# A fitted model's guesses for real and hypothetical materials

[ML-DFT-r2SCAN] Ir12Al3Sb [P4/mmm]: unscreened plasma frequency = 3.9 eV